# Approximate values from a learned model (not calculations)

ML-DFT (r2SCAN) run on tetragonal Al₃PtTh (space group I4mm), neutral missing aluminum atom, Al-rich finished: E_form = 2.15 eV
ML-DFT (r2SCAN) run on triclinic Hf₃Nb₂O₂₀Re₁₅ (space group P1) finished: resistivity ρ at 300 K = 119 μΩ-cm
ML-DFT (r2SCAN) run on monoclinic CuIn₂LiTe₄ (space group Cm) finished: enthalpy of formation = -0.54 eV/atom
ML-r2SCAN+rVV10 run on amorphous W29Sb31Se40 (remark: a learned potential made the glass) finished: dens. = 7.78 g/cc
ML-DFT (r2SCAN) run on tetragonal Ba₂Ga₃PdSn₄ (space group P4̄m2) finished: unscreened plasma frequency = 4.12 eV
ML-DFT (r2SCAN) run on tetragonal CoIn₂Rh₃ (space group P4/mmm) finished: enthalpy of formation = -0.30 eV/atom
ML-DFT (r2SCAN) run on hexagonal Al₃BHf₂ (space group P6₃/mmc) finished: estimated VBM–CBM gap = 0.00 eV
ML-r2SCAN+rVV10 run on hexagonal C (space group P6₃/mmc), Ir in dilute solid solution finished: impurity solution energy relative to its pure element = 5.61 eV